Q: What does ML-r2SCAN meta-GGA give for Ca2MgAg3O6 in Pna21?
A: The formation enthalpy is -1.63 eV atom⁻¹.